crystal, space group, method, second-order elastic constant C11 [GPa]
hexagonal Hf3Nb4N8, "P6_3/mmc, no. 194", ML-r2SCAN, 547
hexagonal ScRu6As4, "P-6m2, no. 187", ML-r2SCAN, 344